Neural-network predictions for known or invented materials:

ML-r²SCAN predicts that Ag6Pt3In2 (space group C2/m) has an interband part of Im ε(ω) at a photon energy of 1 eV of 25.1.
ML-r²SCAN predicts that Ca2La3B4 (space group P-3m1) has an interband part of Im ε(ω) at a photon energy of 1 eV of 26.8.